- Y4Cu9Au3 [Pm-3m]: ML-r2SCAN estimated band gap 0.00 eV
- VRbFrSe$_3$ [C2/m], neutral missing rubidium atom, Rb-rich: ML-r²SCAN+rVV10 defect formation energy 3.25 eV
- YCo$_3$SiSnIr$_6$ [Cmcm], neutral missing yttrium atom, Y-rich: ML-r2SCAN defect formation energy 4.64 eV
- Fe$_2$Mo [P6$_3$/mmc], diffusion of interstitial iron, path: the easiest: ML-r²SCAN+rVV10 on a learned potential's paths migration barrier 0.61 eV
- NbLu$_2$LiO$_6$(111) [P2$_1$/c]: ML-r2SCAN surface energy 1.11 J/m²
- CsGaRhRuO6 [Cmcm]: ML-r²SCAN+rVV10 shear modulus 29.2 GPa
- Bi$_2$Sn$_2$Mg$_7$ [Cmmm], bismuth-on-tin antisite: ML-r²SCAN with HSE06 band edges (remark: further charges may be stable) transition level above valence band (+1/0) 0.42 eV
- Zr6Ti2Te3P2S16 [P-6m2]: ML-r²SCAN+rVV10 shear modulus 18.7 GPa